# Output of a DFT surrogate for materials that may not exist (not first-principles results)

Calculations on CdSe2O5 in C2/c with ML-r2SCAN meta-GGA yield a predicted least direct gap slope with log volume of -1.1 eV.

Calculations on tetragonal As4Pd3S12Zn in I-42m, No. 121 with ML-r2SCAN+rVV10 yield a predicted least direct gap slope with log volume of 2.1 eV.